| Formula | Symmetry | Theory | ħω_p,min [eV] |
|---|---|---|---|
| Mg₃Sn | I4/mmm | ML-DFT (r2SCAN) | 6.57 |
| Y10Ga3Sb3 | P-62m | ML-DFT (r2SCAN) | 1.36 |